Throughout this document, values are a machine-learned model's estimates of what the named functional would produce, not calculations or measurements. Some random noise has been added.

In ML-r2SCAN+rVV10, the relaxed interfacial work of separation associated with a layer of Zn(0001) on a substrate of Ti-ended Mn5Si3-type Ti<sub>5</sub>Si<sub>3</sub>(10-11) with an amount of oxygen equivalent to 0.43 ML sandwiched between them (remark: this method has passed no lab check, and failed one on pairs that react) is 1.0 J/m^2.
ML-HSE06 predicts the binding energy (energy released when two neutral defects form a neutral pair) for a defect pair in monolayer WS<sub>2</sub> with oxygen on the S sublattice next to an added copper atom on top of the layer to be 0.3 eV.
Going by ML-r2SCAN, the interfacial segregation energy (energy at the preferred interface site, taking the semiconductor interior as zero) for the titanium interstitial at the Si(001) face beneath a layer of NbAl<sub>3</sub> (remark: an idealized interface) should be about -1.7 eV.
Density functional theory with ML-HSE06 puts the binding energy (positive if they attract) (between neutral defects) for a platinum–scandium defect pair (Pt_{Si}–Sc_{i}) in zinc-blende Si0.5Ge0.5 (F-43m, chemically ordered alloy) at about 1.7 eV.
Next is gold at an interstitial site placed at the Ti<sub>2</sub>N-on-Ge(111) interface (remark: an idealized interface), where ML-r2SCAN puts the minimum segregation energy (interface minus semiconductor interior, at the most favourable site) at -1.54 eV.
ML-r2SCAN puts the interface segregation energy (referenced to the dopant inside the semiconductor, negative if the best interface site attracts it) for Ni<sub>2</sub>Ga<sub>3</sub> on Ge(001) with one nitrogen atom in an interstitial position at the interface (remark: an idealized interface) at -1.8 eV.
Going by ML-r2SCAN+rVV10, the relaxed work of separation (impurity left on the energetically preferred surface) for In(101) on MoSi-ended A15-type Mo<sub>3</sub>Si(001) with zirconium at 9.3 atoms per nm² trapped beneath the film (remark: this method has passed no lab check, and failed one on pairs that react) should be 2.37 J/m^2.
For the segregation energy (dopant energy at the best interface site minus that inside the semiconductor) for Ta<sub>2</sub>Ni on Si(001) with substitutional bismuth on the Si site at the interface (remark: an idealized interface), the ML-r2SCAN value is -0.66 eV.
For an interstitial Co atom neighboring a Ti vacancy defect in rutile (titania), we find the ML-HSE06 association energy (positive if bound) for neutral pair from neutral constituents to be about 7.2 eV.
Note that the ML-r2SCAN interfacial segregation energy for indium substituting for Si at the interface of Mg<sub>2</sub>La on Si(111) (remark: an idealized interface) is -1.9 eV.
The table lists the ML-r2SCAN+rVV10 work of separation (relaxed separated slabs minus the joined interface, per unit area, with the impurity on its preferred side) for an interface holding boron at an areal density of 7.3 nm^-2 between Pd(111) and X2 oxyorthosilicate-type Y<sub>2</sub>SiO<sub>5</sub>(001) (remark: this method failed a lab check: a work of adhesion's change between two substrates) as 1.9 J/m^2.
Applied to a pair made of C replacing Ge and Ni replacing Si (C_{Ge}–Ni_{Si}) in zinc-blende SiGe (an ordered alloy), ML-HSE06 gives the binding energy of the complex (energy cost of separating the pair) for neutral defects as 0.2 eV.
The table lists the ML-r2SCAN relaxed work of separation (impurity left on the energetically preferred surface) for Al(001) on Al-ended aluminium diboride-type AlB<sub>2</sub>(0001) with 4.3e14 atoms/cm² of chlorine between them (remark: not checked against measurements) as 0.44 J/m^2.
Entry for Sn on Si's site next to interstitial Ta in diamond cubic Si (Fd-3m): ML-HSE06 binding energy (positive if they attract) (between neutral defects) = 0.6 eV.
ML-r2SCAN+rVV10 puts the interfacial work of separation (both surfaces relaxed, impurity retained by the one that binds it more strongly) for TiN(001) on B-ended CuAl2-type Ta<sub>2</sub>B(001) with sulfur at 0.09 monolayer coverage between them (remark: this method has passed no lab check, and failed one on pairs that react) at about 1.0 J/m^2.
